Estimated by a model fitted to DFT

Compound & Theory & W_sep [J/m2] \\
\hline
zirconium nitride (100) [Fm-3m] covered by PtSb (10-10) [P63/mmc] & surrogate r2SCAN+rVV10 & 1.44 \\